In place of calculations or measurements, all entries below give a machine-learned model's estimate of what the named method would yield. Some random noise has been added.

The ML-predicted r2SCAN result for the segregation energy (dopant energy at the best interface site minus that inside the semiconductor) of a single Li interstitial at the interface that Si(111) forms with CrGe (remark: an idealized interface) is about 0.1 eV.
Property: interfacial segregation energy (energy at the preferred interface site, taking the semiconductor interior as zero); system: interstitial F placed at the Yb-on-Ge(110) interface (remark: an idealized interface); ML-predicted r2SCAN value: -3.55 eV.
For substitutional Sb sitting between the ScAg (relaxed from COD 1509537) film and the Si(110) surface (remark: an idealized interface), ML-predicted r2SCAN gives the bulk-to-interface segregation energy as -1.4 eV.
The interfacial segregation energy (energy at the preferred interface site, taking the semiconductor interior as zero) that ML-predicted r2SCAN assigns to an extra Ta atom between lattice sites at the interface between Ca5Ge3 and Si(001) (remark: an idealized interface) is -1.6 eV.
The table lists the ML-predicted r2SCAN dopant segregation energy (best interface site relative to the semiconductor interior, negative if the interface is preferred) for one Zn atom in an interstitial position at the interface of GdSi on Ge(001) (remark: an idealized interface) as -3.0 eV.
With exchange and correlation described by ML-predicted r2SCAN, the best-site segregation energy for C substituting for Si at the CaBi2 (relaxed from COD 7226121)/Si(001) interface (remark: an idealized interface) is -0.5 eV.
For interstitial Zr at the Si(111) face beneath a layer of V3Ge (relaxed from COD 1538974) (remark: an idealized interface), ML-predicted r2SCAN gives the best-site segregation energy as -3.1 eV.
The interfacial dopant segregation energy that ML-predicted r2SCAN assigns to H at an interstitial site at the buried interface of GdSi2-covered Si(110) (remark: an idealized interface) is -1.3 eV.
For a system consisting of an extra S atom between lattice sites located at the Si3Ge(001)/amorphous Al2O3 boundary (remark: an idealized interface; a learned potential made the glass), the ML-predicted r2SCAN dopant segregation energy is -0.30 eV.
The short answer is that the ML-predicted r2SCAN segregation energy per atom (most stable interface position minus a position inside the semiconductor) for an interstitial Pd atom at the plane of contact between RhSi and Si(001) (remark: an idealized interface) is -2.14 eV.
